ε-diytterbium trisulfide; ML-r²SCAN+rVV10; estimated band gap 0.00 eV